Estimates for ideal, clean interfaces

estimated r²SCAN+rVV10 predicts that the orthorhombic CoGe2(110)/fcc Ag(100) interface has a work of separation per unit area of 2.1 J/m2. estimated r²SCAN+rVV10 predicts that the Rh(111)/fluorite-structured CoSi2(110) interface (remark: this method has passed no lab check, and failed one on pairs that react) has an interface separation energy of 4.6 J/m2. estimated r²SCAN+rVV10 gives I4/mcm Cr5B3(001) on I-42d ZnSiAs2(100) (remark: this method failed a lab check: work of separation) a work of separation per unit area of 3.2 J/m2. estimated r²SCAN+rVV10 predicts that the hexagonal NbAu2(11-20)/cubic LaMg(110) interface has a work of separation per unit area of 3.1 J/m2. estimated r²SCAN+rVV10 gives P4/mmm MnPt(110) on R-3m RbYS2(0001) (remark: this method failed a lab check: work of separation) a work of separation per unit area of 0.4 J/m2. estimated r²SCAN+rVV10 predicts that the hexagonal Hf(0001)/orthorhombic Sr2Sn(101) interface (remark: this method failed a lab check: work of separation) has a work of separation per unit area of 1.9 J/m2. estimated r²SCAN+rVV10 gives P63/mcm Zr5Ge3(10-10) on Pnnm Pd2B(010) a work of separation per unit area of 4.1 J/m2. estimated r²SCAN+rVV10 predicts that Fd-3m ZnAl2O4(100) on F-43m BN(100) has a work of separation per unit area of 3.5 J/m2.